# ML estimates for materials that may not exist (not calculations)

formula	theory	remark	effective work function (EWF) [eV]
PtZn/a-ZrO₂	ML-DFT (r2SCAN)	a learned potential made the glass; this method failed a lab check	4.26
Pt3Fe on amorphous SiO2	ML-DFT (r2SCAN)	a learned potential made the glass; this method failed a lab check	4.99
Re₃Ru/a-ZrO₂	ML-DFT (r2SCAN)	a learned potential made the glass; this method failed a lab check	4.32
Sn₃Co/a-HfO₂	ML-DFT (r2SCAN)	a learned potential made the glass; this method failed a lab check	4.28
largely disordered Hf₃La/a-ZrO₂	ML-DFT (r2SCAN)	a learned potential made the glass; this method failed a lab check	3.53
Rh3Tl on amorphous ZrO2	ML-DFT (r2SCAN)	a learned potential made the glass; this method failed a lab check	4.40
crystalline Hf₃WC₄/a-HfO₂	ML-DFT (r2SCAN)	a learned potential made the glass; this method failed a lab check	3.96
crystalline Cd on amorphous HfO2	ML-DFT (r2SCAN)	a learned potential made the glass; this method failed a lab check	3.98
largely disordered PbRh/a-Al₂O₃	ML-DFT (r2SCAN)	a learned potential made the glass; this method failed a lab check	4.25
largely disordered La₃Cr/a-ZrO₂	ML-DFT (r2SCAN)	a learned potential made the glass; this method failed a lab check	3.53
crystalline Sr₃ReN₄/a-ZrO₂, with 4.5 O/nm² at the interface	ML-DFT (r2SCAN)	a learned potential made the glass; this method failed a lab check	3.75
crystalline V₃Ag/a-HfSiO₄, with 7 O/nm² at the interface	ML-DFT (r2SCAN)	a learned potential made the glass; this method failed a lab check	4.30
crystalline zirconium carbide/a-Al₂O₃	ML-DFT (r2SCAN)	a learned potential made the glass; this method failed a lab check	4.32
crystalline BaAlC₂/a-ZrO₂, with 7 O/nm² at the interface	ML-DFT (r2SCAN)	a learned potential made the glass; this method failed a lab check	3.71
Co3Al on amorphous Al2O3	ML-DFT (r2SCAN)	a learned potential made the glass; this method failed a lab check	4.08
Nb3Ba on amorphous Al2O3	ML-DFT (r2SCAN)	a learned potential made the glass; this method failed a lab check	3.29
crystalline CuTi/a-HfO₂, with 4.5 O/nm² at the interface	ML-DFT (r2SCAN)	a learned potential made the glass; this method failed a lab check	3.87
PbTc on amorphous Al2O3 with 4.5 O/nm² between them	ML-DFT (r2SCAN)	a learned potential made the glass; this method failed a lab check	4.72
crystalline CaIr/a-Al₂O₃	ML-DFT (r2SCAN)	a learned potential made the glass; this method failed a lab check	3.42
SrTi/a-HfO₂, with 2 O/nm² at the interface	ML-DFT (r2SCAN)	a learned potential made the glass; this method failed a lab check	3.29
Ta₃Mg/a-HfSiO₄	ML-DFT (r2SCAN)	a learned potential made the glass; this method failed a lab check	3.76
Cd₃Tl/a-Al₂O₃	ML-DFT (r2SCAN)	a learned potential made the glass; this method failed a lab check	3.81
crystalline NbZrC2 on amorphous HfO2 with 7 O/nm² between them	ML-DFT (r2SCAN)	a learned potential made the glass; this method failed a lab check	3.81
largely disordered LuZr/a-Al₂O₃	ML-DFT (r2SCAN)	a learned potential made the glass; this method failed a lab check	3.36